ML estimates for possibly hypothetical materials:

Calculations on SnBi2S4 (R-3m, no. 166) with ML-HSE06+D3 yield a formation energy of -0.4 eV per atom.
With ML-r2SCAN meta-GGA, we obtain for Cr3Gd2La4O18 (P2_1, no. 4) a formation energy of -3.0 eV per atom.
With ML-r2SCAN0, we obtain for Al7W12TcO48 (P1) a formation energy of -2.6 eV per atom.
Calculations on SrY2SiN4 (P2_1/m, no. 11) with ML-r2SCAN+rVV10 yield a formation energy of -1.7 eV per atom.
Calculations on Sc2Pr2BaO7 (P4_2/mnm, no. 136) with ML-r2SCANh yield a formation energy of -3.7 eV per atom.
With ML-r2SCAN meta-GGA, we obtain for C14H9ClN4O2 (P2_1, no. 4) a formation energy of 0.0 eV per atom.
Calculations on IrBiLu8Ca2O19 (Cmmm, no. 65) with ML-r2SCAN meta-GGA yield a formation energy of -3.1 eV per atom.
With ML-r2SCAN meta-GGA, we obtain for SrSnS2O8 (P-3, no. 147) a formation energy of -1.9 eV per atom.
Calculations on Ba2ScV4P3 (P-4m2) with ML-r2SCAN+rVV10 yield a formation energy of -0.8 eV per atom.
Calculations on Li5SbO5 (C2/m, no. 12) with ML-r2SCAN meta-GGA yield a formation energy of -2.0 eV per atom.
With ML-r2SCANh, we obtain for Bi7Ba12Ge12SbO48 (R-3, no. 148) a formation energy of -2.2 eV per atom.
Calculations on Al3RuGe3 (Pca2_1, no. 29) with ML-r2SCAN+rVV10 yield a formation energy of -0.2 eV per atom.
With ML-r2SCAN meta-GGA, we obtain for Fe3In2Y13 (R32, no. 155) a formation energy of -0.1 eV per atom.
With ML-r2SCAN meta-GGA, we obtain for Ca7YHf8Au32 (C2) a formation energy of -0.7 eV per atom.
Calculations on Ti3VC3N (Pmmm) with ML-r2SCAN meta-GGA yield a formation energy of -1.1 eV per atom.
Calculations on Cr2Sr3S6 (R-3c, no. 167) with ML-r2SCAN+rVV10 yield a formation energy of -1.8 eV per atom.